Surrogate-model predictions

P21/c MoO2(10-1) on R-3 MgPSe3(0001) by ML-r2SCAN+rVV10 (remark: this method failed a lab check: work of separation) → work of separation 0.23 J/m²
NbN(100) (Fm-3m)/NaCl(100) (Fm-3m) stack by ML-r2SCAN+rVV10 (remark: this method failed a lab check: work of separation) → work of separation 0.35 J/m²
Ti2C(110) (Fd-3m)/Th(110) (Fm-3m) stack by ML-r2SCAN+rVV10 → work of separation 3.25 J/m²
TiAl(110) (P4/mmm)/Ca(110) (Fm-3m) stack by ML-r2SCAN+rVV10 → work of separation 1.43 J/m²